We used a machine-learned model to estimate what the named method would give for every value below; these are not calculations or measurements. Some random noise has been added.

Based on ML-HSE06, the total neutral-cluster binding energy for a vacant site bordered by two Be and one S in substitutional positions in diamond-cubic Ge is estimated at 3.6 eV.
Next is a Br dopant on a F site complexed with a Ge dopant on a Ca site in fluorite calcium fluoride, where ML-HSE06 puts the association energy (positive if bound) for neutral defects at 0.3 eV.
The binding energy of the complex for neutral pair from neutral constituents (positive means attraction) for the La_B–Mo_B pair in c-boron nitride, according to ML-HSE06, is about 0.04 eV.
With exchange and correlation described by ML-r2SCAN, the dopant segregation energy (positive if the dopant prefers the semiconductor interior to every interface site) for substitutional B on the Ge site where Pd₅B₂ meets Ge (001) (remark: an idealized interface) is -0.10 eV.
If ML-r2SCAN is used for the YSi (CrB type)/Ge (001) heterointerface hosting the Co interstitial (remark: an idealized interface), the resulting segregation energy is about -1.82 eV.
Question: For a Mn_Si-S_Ge pair in zinc-blende SiGe (compositionally ordered alloy), what is the association energy for neutral pair from neutral constituents (positive if bound) in ML-HSE06? Answer: 2.1 eV.
